Estimates from a network trained on simulations for known or invented materials (not simulated directly):

Task: estimate the ML-r2SCAN meta-GGA result for Mo/Zr site exchange in Mo₄NiZr₉ [P6₃/mmc] (charge: 0).
Answer: energy to exchange two nearby atoms 1.32 eV

Task: estimate the ML-r2SCAN meta-GGA result for glassy indium gallium aluminum oxide (Ga/(In+Ga+Al) = 0.21, Al/(In+Ga+Al) = 0.18) (remark: a learned potential made the glass).
Answer: static dielectric constant 13.9

Q: What does ML-r2SCAN meta-GGA give for amorphous Si56Al23La15Ta6 oxide (remark: a learned potential made the glass)?
A: The formation energy is -3.09 eV/atom.

Task: estimate the ML-r2SCAN+rVV10 result for Pmn21 Cu2MgSiSe4(110) on F-43m SiC(110) (remark: this method failed a lab check).
Answer: work of separation 1.07 J/m²

Task: estimate the ML-r2SCAN+rVV10 result for Y4SbAsSe2 [P2/m].
Answer: predicted band gap 0.00 eV

Task: estimate the ML-r2SCAN+U result for F₈HfIn₂ [C2/m] (temp. 300 K).
Answer: isotopically pure lattice thermal conductivity 1.81 W/(m K)

Q: What does ML-r2SCAN with HSE06 band edges give for WN on CdZnTe2(110) (remark: this method failed a lab check)?
A: The electron barrier is 0.46 eV.

Q: What does ML-r2SCAN meta-GGA give for Al₄AuIn₂Sr [R-3m]?
A: The formation energy is -0.30 eV per atom.

Task: estimate the ML-r2SCAN meta-GGA result for Au₉Cr₆Ir₁₀Pt₁₂ [Immm].
Answer: plasma frequency 3.24 eV

Task: estimate the ML-r2SCAN meta-GGA result for CoCr₄MgSe₈ [P2₁2₁2] (remark: without LO-TO splitting).
Answer: highest zone-center phonon frequency 310 cm⁻¹

Q: What does ML-r2SCAN with HSE06 band edges give for an O vacancy defect (Vac_O) in As₂Ba₃O₈ [R-3m] (at the defect's most favorable μ limit) (remark: further charges may be stable)?
A: The formation energy with Fermi level in mid gap is 0.50 eV.

Task: estimate the ML-r2SCAN+U result for a (10-11) slab of Hf₂O₇Te [P6₃/m].
Answer: ionization potential 7.02 eV

Q: What does ML-r2SCAN meta-GGA give for Al₃Au₂Ni₂ScTe₂ [Cmmm]?
A: The shear modulus is 27.5 GPa.

Task: estimate the ML-r2SCAN+rVV10 result for CuZn (110) bonded to HfGeO₄ (112) (remark: this method failed a lab check).
Answer: work of separation 1.57 J/m²

Q: What does ML-HSE06 with spin–orbit coupling give for the interface of In₀.₀₆₂₅Al₀.₅₆₂₅Ga₀.₃₇₅As with Al₀.₉₃₇₅Ga₀.₀₆₂₅As, coherently strained to (001)-oriented GaAs (remark: this method failed a lab check)?
A: The electron barrier from the first layer into the second is -0.20 eV.

Task: estimate the ML-r2SCAN+rVV10 with HSE06 band edges result for Ag(111) on SiO2(111) (α-cristobalite structure).
Answer: electron barrier 4.79 eV

Q: What does ML-HSE06, on the structure from r2SCANh give for Cr₄Ga₆Se₁₅ [Cm]?
A: The electronic permittivity in HSE06 is 8.4.

Task: estimate the ML-r2SCAN+rVV10 result for RuAl(110) on YPO4(100) (zircon structure) (remark: this method failed a lab check).
Answer: work of separation 0.84 J/m²

Task: estimate the ML-r2SCAN+rVV10 result for Al₂SeTe₂ [C222₁].
Answer: shear modulus 18.9 GPa

Q: What does ML-r2SCAN meta-GGA give for a (110) slab of Ge₂O₅Sr [C2/c]?
A: The ionization potential is 6.92 eV.

Task: estimate the ML-r2SCAN+rVV10 result for Rh (111) bonded to B-terminated ZrB₂ (0001) (remark: this method failed a lab check).
Answer: work of separation 5.37 J/m²

Task: estimate the ML-r2SCAN+rVV10 result for the (001) surface of BaBi2O4 [C2/m].
Answer: ionization potential 5.02 eV

Task: estimate the ML-r2SCAN+rVV10 result for the Pd (110)/monolayer ZrS₃ junction.
Answer: unrelaxed work of separation 2.25 J/m²

Task: estimate the ML-r2SCAN+rVV10 with HSE06 band edges result for the Mg (10-10)/monolayer WSSe (Se side down) junction (remark: this method failed a lab check).
Answer: electron barrier 0.60 eV